formula; theory; remark; Young's modulus [GPa]
melt-quenched amorphous germanium-tellurium-selenium (13 at.% Ge, 51 at.% Te and 36 at.% Se); ML-r²SCAN+rVV10; a learned potential made the glass; 17.0
melt-quenched amorphous yttrium-arsenic-tellurium-selenium (11 at.% Y, 50 at.% As, 26 at.% Te and 13 at.% Se); ML-r²SCAN+rVV10; a learned potential made the glass; 25.4
melt-quenched amorphous Ta23.1Ti9.2Mg3.2O34.8N29.7; ML-r²SCAN+rVV10; a learned potential made the glass; 141
melt-quenched amorphous Ba29.9Si13.4O56.7; ML-r²SCAN+rVV10; a learned potential made the glass; 46.4
melt-quenched amorphous B26.9Ca17.2O52.5N3.4; ML-r²SCAN+rVV10; a learned potential made the glass; 62
amorphous copper-iron (62 at.% Cu and 38 at.% Fe); ML-r2SCAN meta-GGA; "a learned potential made the glass; the modulus is about 15% above a fully relaxed glass's"; 108
amorphous Ca6Se91S3; ML-r²SCAN+rVV10; a learned potential made the glass; 12.7
amorphous Si69Cu22La9 oxide; ML-r²SCAN+rVV10; a learned potential made the glass; 64
melt-quenched amorphous Ge24.8Mg9P2.2O64; ML-r²SCAN+rVV10; a learned potential made the glass; 70
Ta0.88Te0.09Sc0.03O1.76N0.44 glass; ML-r²SCAN+rVV10; a learned potential made the glass; 107
melt-quenched amorphous Y13.4Sr12.3W10.5O63.8; ML-r²SCAN+rVV10; a learned potential made the glass; 63
amorphous cobalt-iron-yttrium (64 at.% Co, 24 at.% Fe and 12 at.% Y); ML-r2SCAN meta-GGA; "a learned potential made the glass; the modulus is about 15% above a fully relaxed glass's"; 119
melt-quenched amorphous Al29.5Hf9.8O54N6.7; ML-r²SCAN+rVV10; a learned potential made the glass; 163
melt-quenched amorphous Si20Ti6.2Y6.2Na4O63.6; ML-r²SCAN+rVV10; a learned potential made the glass; 74
melt-quenched amorphous Ge17.7Ga17.3Zn1.8O63.2; ML-r²SCAN+rVV10; a learned potential made the glass; 80
melt-quenched amorphous Al28.9Ti4.9Ta3.8O62.5; ML-r²SCAN+rVV10; a learned potential made the glass; 151
amorphous Cu74B26 oxynitride with 60% N; ML-r²SCAN+rVV10; a learned potential made the glass; 75
melt-quenched amorphous aluminum-silicon-carbon-nitrogen (18 at.% Al, 19 at.% Si, 39 at.% C and 24 at.% N, density 3.048 g/cm³); ML-r²SCAN+rVV10; a learned potential made the glass; 325
melt-quenched amorphous Hf16.8La8.6Ta5.8Y3.1O65.7; ML-r²SCAN+rVV10; a learned potential made the glass; 114
amorphous Si63Ge24Ba13 oxide; ML-r²SCAN+rVV10; a learned potential made the glass; 56
melt-quenched amorphous Si26.5K7.7P2.6O63.2; ML-r²SCAN+rVV10; a learned potential made the glass; 43.8
melt-quenched amorphous silicon-arsenic (45 at.% Si and 55 at.% As); ML-r²SCAN+rVV10; a learned potential made the glass; 59
melt-quenched amorphous aluminum-carbon (57 at.% Al and 43 at.% C, density 2.505 g/cm³); ML-r²SCAN+rVV10; a learned potential made the glass; 204
melt-quenched amorphous Si32.4La4.8O43.9N18.8; ML-r²SCAN+rVV10; a learned potential made the glass; 107